Surrogate-model predictions

film of BN(110) (F-43m) on ZnAs(100) (Pbca)
functional: estimated r²SCAN+rVV10
work of separation: 0.45 J m⁻²

P-6m2 WC(10-10) on Pnma HfSi(001)
functional: estimated r²SCAN+rVV10
work of separation: 3.25 J m⁻²